Surrogate-model predictions

HfZrO4 (space group Pc), Ca on Zr's site next to La on Hf's site, an ordered alloy / ML-predicted HSE06 / binding energy (positive if they attract) (Ca_Zr(0) + La_Hf(+2) → Ca_Zr–La_Hf(+2)): 0.69 eV
α-Al2O3, N_O-P_O pair / surrogate HSE06 / charge-neutral pair binding energy: 1.66 eV
MgO (space group Fm-3m), Ca on Mg's site next to interstitial vanadium (V, which isn't a vacancy) / ML-predicted HSE06 hybrid DFT / binding energy of the complex for (Ca_Mg-vanadium_i)^0 from Ca_Mg^0 + vanadium_i^0 (positive = bound): 0.27 eV
ZrSiO4 (space group I41/amd), nearest-neighbour configuration of the N_O substitutional defect and substitutional Zn on the Si site / ML-predicted HSE06 / binding energy (positive if they attract) (N_O(+5) + Zn_Si(0) → N_O–Zn_Si(+5)): 3.38 eV
crystalline InGaZnO4, with Ga and Zn ordered in rows, Be_Zn-V_O complex / estimated HSE06 / energy gain upon Be_Zn(0) + v_O(+2) → Be_Zn–v_O(+2): 0.52 eV
molybdenite (MoS2) (space group P63/mmc), substitutional lithium on the molybdenum sublattice paired with a P_Mo substitution / ML-estimated HSE06 / energy released by the reaction Li_Mo(-2) + P_Mo(-1) → Li_Mo–P_Mo(-3): 0.03 eV
zinc-blende InP, S_P-F_i pair / ML-estimated HSE06 / binding energy associated with S_P(+1) + F_i(-1) → S_P–F_i(0): 0.49 eV
hexagonal La2O3 (space group P-3m1), Ba on La's site next to Zn on La's site / ML-estimated HSE06 / defect-pair binding energy for Ba_La(-1) + Zn_La(+1) → Ba_La–Zn_La(0): 0.8 eV
2H-AlN, Y_Al substitution paired with an O atom at an interstitial site / ML-HSE06 / neutral-state association energy: 0.57 eV
zinc-blende GaSb, Mn substituting for Ga in the first coordination shell of interstitial N / ML-predicted HSE06 / binding energy (positive if they attract) (Mn_Ga(0) + N_i(+1) → Mn_Ga–N_i(+1)): 0.47 eV
rutile SnO2, Li replacing a Sn atom next to Si in place of one Sn atom / ML-estimated HSE06 / binding energy (attraction positive) for Li_Sn(+1) + Si_Sn(+1) → Li_Sn–Si_Sn(+2): 1.03 eV
β-Si3N4 (space group P63/m), complex of silicon on the nitrogen site and yttrium in place of one silicon atom / ML-estimated HSE06 / defect-pair binding energy for Si_N(+2) + Y_Si(0) → Si_N–Y_Si(+2): 3.58 eV